Note: every value here is a machine-learned estimate of the named method's result; none was calculated or measured. Some random noise has been added.

Entry for gold(111) deposited over F at a dose of 1.3e15 cm^-2 on B-terminated ditungsten boride (001) (remark: this method has passed no lab check, and failed one on pairs that react): surrogate r2SCAN+rVV10 work of adhesion (energy per area to part the interface into relaxed surfaces, leaving the impurity where the energy is lower) = about 0.4 J/m^2.
Within the surrogate r2SCAN+rVV10 approximation, the work of separation (relaxed separated slabs minus the joined interface, per unit area, with the impurity on its preferred side) for the nickel monoaluminide (110)/yttrium fluoride (010) interface after the addition of 9.6 Cr atoms per square nanometre (remark: this method failed a lab check: a work of adhesion's change between two substrates) takes the value 0.9 J/m^2.
Entry for antimony(0001) on calcium fluoride (111) with C at a coverage of 2.14 ML trapped beneath the film (remark: this method failed a lab check: a work of adhesion's change between two substrates): surrogate r2SCAN+rVV10 work of adhesion (energy per area to part the interface into relaxed surfaces, leaving the impurity where the energy is lower) = 0.37 J/m^2.
System: Al3Sc(111) on magnesium fluoride (110) with a sheet density of 2.5e14 O atoms per cm² trapped beneath the film (remark: not checked against measurements); functional: surrogate r2SCAN meta-GGA; interfacial work of separation: 0.4 J/m^2.
According to surrogate r2SCAN+rVV10, the relaxed film-substrate work of separation for rhodium(111) deposited over O at an areal density of 3.2 nm^-2 on platinum silicide (011) (remark: this method has passed no lab check, and failed one on pairs that react) equals 2.5 J/m^2.
Next is the interface between antimony(0001) and PdCoO2(01-12) containing H at 2.5 atoms per nm² (remark: this method has passed no lab check, and failed one on pairs that react), where surrogate r2SCAN+rVV10 puts the film-substrate work of separation (including relaxation, with the impurity remaining on the surface where it is more stable) at about 0.7 J/m^2.
For the interface between ruthenium(0001) and rutile-type titanium dioxide (110) containing C impurities at 1.3e15 cm⁻² (remark: not checked against measurements), the surrogate r2SCAN meta-GGA separation energy per unit area (after relaxation, impurity kept on the side that minimizes the energy) is about 1.0 J/m^2.
Surrogate r2SCAN meta-GGA | an overlayer of silver(111) on baddeleyite-type hafnium oxide (001) with an amount of F equivalent to 0.80 ML at the buried interface (remark: not checked against measurements) | relaxed separation work | 1.4 J/m^2
The surrogate r2SCAN+rVV10 data give the relaxed adhesion energy (work per area to split the interface, minimized over which surface keeps the impurity) for nickel monoaluminide (110)/zirconium monosilicide (111) with 13.0 atoms of Mn per square nanometre between film and substrate (remark: this method has passed no lab check, and failed one on pairs that react) as 4.0 J/m^2.
With surrogate r2SCAN+rVV10, the relaxed separation energy per unit area for an interface holding C at an areal density of 9.7 nm^-2 between rhodium(001) and lanthanum oxyorthosilicate (-101) (remark: this method failed a lab check: a work of adhesion's change between two substrates) is 1.0 J/m^2.
Property: interfacial work of separation; system: bismuth(0001) in contact with dititanium nitride (111) across an interface containing Al at 9.3 atoms per nm² (remark: this method has passed no lab check, and failed one on pairs that react); surrogate r2SCAN+rVV10 value: about 1.0 J/m^2.
In the surrogate r2SCAN meta-GGA description of the barium(110)/lanthanum hexaboride (111) stack with 4.0e14 atoms/cm² of F between the layers (remark: not checked against measurements), the interfacial work of separation (both surfaces relaxed, impurity retained by the one that binds it more strongly) is about 1.1 J/m^2.
For reference, the surrogate r2SCAN meta-GGA work of separation after relaxation for chromium(110) on TaN-terminated ε-TaN-type tantalum nitride (11-21) with 5.7 atoms of P per square nanometre between them (remark: not checked against measurements) is about 2.09 J/m^2.
At the surrogate r2SCAN+rVV10 level, the relaxed interfacial work of separation for the interface between bismuth(0001) and dititanium nitride (111) containing Cr at 2.00 monolayer coverage (remark: this method has passed no lab check, and failed one on pairs that react) is 2.32 J/m^2.
